formula & symmetry & theory & bulk modulus B [GPa] \\
\hline
CaPu3MnC4I & P1 & ML-r2SCAN meta-GGA & 67 \\